{"compound": "C6H8N6O4", "space_group": "P31c", "method": "ML-r2SCAN+rVV10", "effective mass of holes [m_e]": 7.4}
{"compound": "Cs2CuMnCl6", "space_group": "Pbcn", "method": "ML-r2SCAN+U+rVV10", "effective mass of holes [m_e]": 1.69}